These calculated values have been blurred a little, so none is exact.

This section concerns Bi in place of Ge or Si at the interface of Ge on Si(110) (1.59×10¹⁴ per cm²), whose E(impurity in Ge) − E(impurity in Si) in approximate HSE is about -0.02 eV.
Next is Al incorporated on Ga or In sites at the In<sub>0.25</sub>Ga<sub>0.75</sub>N/GaN(0001) heterojunction interface (2.85×10¹⁴/cm²), where approximate r²SCAN puts the energy change on moving the impurity from the interior of GaN to the interior of In<sub>0.25</sub>Ga<sub>0.75</sub>N at -0.20 eV.
System: the Si<sub>0.5</sub>Ge<sub>0.5</sub>/Si(110) heterostructure with an interfacial Ge or Si atom replaced by Tl (1.19×10¹⁴/cm²) (remark: the alloy is an ordered stand-in); functional: approximate HSE; dopant energy difference (Si<sub>0.5</sub>Ge<sub>0.5</sub> interior minus Si interior): about -0.27 eV.
Note on interstitial Cl at the In<sub>0.5</sub>Al<sub>0.5</sub>As/In<sub>0.5</sub>Ga<sub>0.5</sub>As(001) interface (1.44×10¹⁴/cm²): energy change on moving the impurity from the interior of In<sub>0.5</sub>Ga<sub>0.5</sub>As to the interior of In<sub>0.5</sub>Al<sub>0.5</sub>As with approximate r²SCAN is about 0.0 eV.
In the case of interstitial H at the Al<sub>0.25</sub>Ga<sub>0.75</sub>As/GaAs(001) interface (1.56×10¹⁴/cm²), the energy change on moving the impurity from the interior of GaAs to the interior of Al<sub>0.25</sub>Ga<sub>0.75</sub>As from approximate HSE is about -0.03 eV.
In the case of the Si<sub>0.5</sub>Ge<sub>0.5</sub>/Si(110) heterostructure with an interfacial Ge or Si atom replaced by Pb (1.19×10¹⁴/cm²) (remark: the alloy is an ordered stand-in), the dopant energy difference (Si<sub>0.5</sub>Ge<sub>0.5</sub> interior minus Si interior) from approximate r²SCAN is -0.05 eV.
The E(solute in Ge) − E(solute in Si<sub>0.25</sub>Ge<sub>0.75</sub>) for substitutional Mg on Ge or Si sites at the Ge/Si<sub>0.25</sub>Ge<sub>0.75</sub>(001) interface (1.59×10¹⁴/cm²) (remark: the alloy is an ordered stand-in), according to approximate r²SCAN, is about -0.3 eV.
Approximate HSE predicts the dopant energy difference (Si<sub>0.5</sub>Ge<sub>0.5</sub> interior minus Ge interior) for carbon replacing germanium or silicon at the interface of Si<sub>0.5</sub>Ge<sub>0.5</sub> grown on (001)-oriented germanium (1.55×10¹⁴/cm²) (remark: the alloy is an ordered stand-in) to be -0.18 eV.
The short answer is that the approximate HSE energy change on moving the impurity from the interior of GaAs to the interior of In<sub>0.25</sub>Ga<sub>0.75</sub>As for C in place of As at the interface of In0.25Ga0.75As on GaAs(001) (1.56×10¹⁴ per cm²) is -0.1 eV.
System: substitutional As on the P site at the In<sub>0.5</sub>Al<sub>0.5</sub>P/In<sub>0.5</sub>Ga<sub>0.5</sub>P(001) interface (1.55×10¹⁴/cm²); functional: approximate HSE; energy change on moving the impurity from the interior of In<sub>0.5</sub>Ga<sub>0.5</sub>P to the interior of In<sub>0.5</sub>Al<sub>0.5</sub>P: about 0.07 eV.
For B in place of Ga or In at the interface of In0.25Ga0.75N on GaN(0001) (2.85×10¹⁴ per cm²), the approximate r²SCAN energy change on moving the impurity from the interior of GaN to the interior of In<sub>0.25</sub>Ga<sub>0.75</sub>N is -0.5 eV.
We consider Cd in place of Ga or In at the interface of In0.5Ga0.5P on GaAs(001) (1.56×10¹⁴ per cm²), for which the approximate HSE energy change on moving the impurity from the interior of GaAs to the interior of In<sub>0.5</sub>Ga<sub>0.5</sub>P is 0.20 eV.
Entry for Se in place of Ge or Si at the interface of Ge on Si(111) (1.95×10¹⁴ per cm²): approximate HSE E(impurity in Ge) − E(impurity in Si) = 0.1 eV.
Applied to F as an interstitial at the interface of Si0.5Ge0.5 on Ge(001) (1.55×10¹⁴ per cm²) (remark: the alloy is an ordered stand-in), approximate HSE gives the dopant energy difference (Si<sub>0.5</sub>Ge<sub>0.5</sub> interior minus Ge interior) as -0.3 eV.
Based on approximate HSE, the E(impurity in Ge) − E(impurity in Si) for the O interstitial at the interface between Ge and the Si(110) substrate (1.59×10¹⁴/cm²) is estimated at 1.45 eV.
For Be in place of Ge or Si at the interface of Ge on Si(110) (1.59×10¹⁴ per cm²), the E(impurity in Ge) − E(impurity in Si) expected from approximate r²SCAN is about -1.3 eV.
Method: approximate r²SCAN; property: energy change on moving the impurity from the interior of In<sub>0.5</sub>Ga<sub>0.5</sub>P to the interior of In<sub>0.5</sub>Al<sub>0.5</sub>P; structure: Sc in place of Al, Ga or In at the interface of In0.5Al0.5P on In0.5Ga0.5P(001) (1.55×10¹⁴ per cm²); value: 0.01 eV.
For reference, the approximate r²SCAN energy change on moving the impurity from the interior of In<sub>0.5</sub>Ga<sub>0.5</sub>P to the interior of In<sub>0.5</sub>Al<sub>0.5</sub>P for Cd in place of Al, Ga or In at the interface of In0.5Al0.5P on In0.5Ga0.5P(001) (1.55×10¹⁴ per cm²) is 0.20 eV.
